Calculated results with some random noise added

{"compound": "hexagonal BN", "system": "C_N–Mg_B", "method": "approximate HSE06", "remark": "C_N–Mg_B(-1) has rearranged away from the named sites", "transition level above valence band (0/-1) [eV]": 2.28}
{"compound": "sinoite (Si2N2O)", "system": "V_Si–H_i", "method": "approximate HSE06", "remark": "the host may rearrange around v_Si–H_i(+1); the host may rearrange around v_Si–H_i(-1)", "transition level above valence band (+1/-1) [eV]": 1.83}
{"compound": "m-HfO2", "system": "Lu_Hf–S_O", "method": "approximate HSE06", "remark": "Lu_Hf–S_O(+7) may not be converged; the host may rearrange around Lu_Hf–S_O(+5); Lu_Hf–S_O(+5) may not be converged; a level of Lu_Hf–S_O may be missing", "transition level above valence band (+7/+5) [eV]": -0.03}
{"compound": "monoclinic ZrO2", "system": "Cl_O–H_i", "method": "approximate HSE06", "transition level above valence band (+2/0) [eV]": 3.75}
{"compound": "wurtzite GaN", "space_group": "P63mc", "system": "C on N's site next to Fe on Ga's site", "method": "approximate HSE06", "remark": "C_N–Fe_Ga(+3) has rearranged away from the named sites", "transition level above valence band (+3/0) [eV]": 0.05}
{"compound": "β-Ga2O3", "space_group": "C2/m", "system": "Li on Ga's site next to Ti on Ga's site", "method": "approximate HSE06", "transition level above valence band (0/-1) [eV]": 1.14}
{"compound": "β-SiC", "system": "point defect B_Si", "method": "approximate HSE06", "transition level above valence band (0/-1) [eV]": 0.83}
{"compound": "Si-I", "system": "Sb_Si–V_Si", "method": "approximate HSE06", "transition level above valence band (-1/-2) [eV]": 0.94}
{"compound": "α-Al2O3", "space_group": "R-3c", "system": "Ca_Al–Hf_Al", "method": "approximate HSE06", "transition level above valence band (0/-1) [eV]": 6.9}
{"compound": "alpha-SnO", "space_group": "P4/nmm", "system": "Y on Sn's site next to a vacancy of O", "method": "approximate HSE06", "remark": "Y_Sn–v_O(+3) has rearranged away from the named sites; Y_Sn–v_O(+1) has rearranged away from the named sites", "transition level above valence band (+3/+1) [eV]": 0.3}
{"compound": "2H-WS2", "space_group": "P63/mmc", "system": "W vacancy", "method": "approximate HSE06", "transition level above valence band (0/-1) [eV]": 0.79}
{"compound": "HfZrO4", "space_group": "Pc", "system": "Ga on Hf's site next to Mg on Hf's site, an ordered alloy", "method": "approximate HSE06", "remark": "some electrons of Ga_Hf–Mg_Hf(-5) may be the host's own; Ga_Hf–Mg_Hf(-5) may not be converged; the host may rearrange around Ga_Hf–Mg_Hf(-5)", "transition level above valence band (-3/-5) [eV]": 5.9}
{"compound": "2H-MoS2", "system": "Cl_S–H_i", "method": "approximate HSE06", "transition level above valence band (0/-1) [eV]": 1.62}
{"compound": "InGaZnO4", "space_group": "P2/m", "system": "Si_Ga–F_i, modeled as an ordered alloy", "method": "approximate HSE06", "remark": "Si_Ga–F_i(0) can rearrange into a lower defect; Si_Ga–F_i can rearrange into a lower defect", "transition level above valence band (+1/0) [eV]": 0.11}
{"compound": "wurtzite AlN", "space_group": "P63mc", "system": "Ti on Al's site next to Y on Al's site", "method": "approximate HSE06", "transition level above valence band (0/-1) [eV]": 4.93}
{"compound": "zinc-blende AlAs", "system": "Be_Al–V_Al", "method": "approximate HSE06", "remark": "Be_Al–v_Al can rearrange into a lower defect", "transition level above valence band (-2/-3) [eV]": 1.49}